Throughout this document, values are a machine-learned model's estimates of what the named functional would produce, not calculations or measurements. Some random noise has been added.

For tungsten carbide-type MoC(10-10) coated with Au(111), with C at an areal density of 8.9 nm^-2 at the boundary (remark: not checked against measurements), the ML-estimated r2SCAN interfacial work of separation is about 0.2 J/m².
Next is the Ir(111)/ZrO2(111) (baddeleyite structure) junction incorporating a sheet density of 2.0e14 C atoms per cm² (remark: this method failed a lab check: a work of adhesion's change between two substrates), where ML-estimated r2SCAN+rVV10 puts the film-substrate work of separation (including relaxation, with the impurity remaining on the surface where it is more stable) at 1.27 J/m².
Turning to a defect pair in BAs (F-43m) with an interstitial Pd atom next to an interstitial Cu atom (remark: all defects neutral), the ML-estimated HSE06 pair binding energy amounts to about 1.03 eV.
We consider the B_Si substitutional defect at the interface that SiGe3(001) forms with amorphous ZrO1.71N0.19 (remark: an idealized interface; a learned potential made the glass), for which the ML-estimated r2SCAN best-site segregation energy (interface minus semiconductor interior) is -0.2 eV.
Note that the ML-estimated HSE06 pair binding energy (energy of the isolated neutral defects minus that of the neutral pair) for the nearest-neighbour configuration of an extra Fe atom between lattice sites and a single Ta atom replacing Al in AlAs is about 1.7 eV.
In this work, the pair binding energy for a pair of adjacent defects in In2O3 (Ia-3) comprising interstitial F and interstitial Nb (remark: all defects neutral) at the ML-estimated HSE06 level is 3.6 eV.
Within the ML-estimated r2SCAN+rVV10 approximation, the work of separation after relaxation for Au(111) deposited over Cl at 0.83 monolayer coverage on CuAl2-type Ta2Si(112) (remark: this method has passed no lab check, and failed one on pairs that react) takes the value 0.7 J/m2.
